Machine-learning estimates, not calculations

h-BN, hafnium-magnesium pair (Hf_B–Mg_B) | surrogate HSE06 hybrid DFT (remark: shallow levels aren't counted) | transition level ε(0/-1) measured from the VBM: 4.73 eV
baddeleyite (ZrO₂), yttrium-chromium pair (Y_Zr–Crᵢ) | ML-estimated HSE06 hybrid DFT | complex binding energy for (Y_Zr–Crᵢ)⁺² formed from Y_Zr⁻¹ + Crᵢ⁺³ (isolated defects minus complex): 0.84 eV
monoclinic InGaZnO₄ (space group P2/m, No. 10), scandium-vacancy pair (Sc_Zn–V_Zn), ordered alloy | ML-estimated HSE06 hybrid DFT | complex binding energy for neutral pair from neutral constituents (isolated defects minus complex): 2.42 eV
diamond-cubic Ge (space group Fd-3m), Pd on Ge's site next to interstitial Cl | ML-estimated HSE06 hybrid DFT | complex binding energy for EF at midgap (isolated defects minus complex): 1.02 eV
rhombohedral LaAlO₃, calcium-lithium pair (Ca_La–Li_La) | ML-predicted HSE06 hybrid DFT | complex binding energy for EF at the CBM (isolated defects minus complex): -0.18 eV
beta-Ga₂O₃ (space group C2/m, No. 12), carbon-copper pair (C_O–Cu_Ga) | estimated HSE06 hybrid DFT | complex binding energy for neutral pair from neutral constituents (isolated defects minus complex): 2.74 eV
cubic Y2O3 (space group Ia-3), P on O's site next to Si on Y's site | estimated HSE06 hybrid DFT | complex binding energy for (P_O–Si_Y)⁺⁴ formed from P_O⁺³ + Si_Y⁺¹ (isolated defects minus complex): 2.03 eV
GaN, zinc-chlorine pair (Zn_Ga–Clᵢ) | ML-estimated HSE06 hybrid DFT | complex binding energy for (Zn_Ga–Clᵢ)⁺¹ formed from Zn_Ga⁰ + Clᵢ⁺¹ (isolated defects minus complex): 0.78 eV